Estimates, from a fitted model

# ML-estimated thermal conductivity [W m⁻¹ K⁻¹]; ML-estimated melting temperature T_m [K]; ML-estimated formation enthalpy per atom [eV/atom]; ML-estimated atomic volume [Å³]
Zn2SiSnAs4, 4.20 1169 -0.26 23
Y0.94Ho0.06La5.9, 8.7 1156 -0.04 37
Si0.25Au0.75, 29.5 946 -0.03 16.4
CuBiBaO (space group P4/nmm), 1.64 1219 -1.34 23
tetragonal LaPd4Sb2 (space group P4_2/mnm), 8.3 1460 -0.82 19.6
BClO, 5.2 379 -1.89 18.7
SnGe2.7Si0.3Te4, 0.96 783 -0.22 29
Re2Bi4O13, 1.81 1130 -1.50 13.9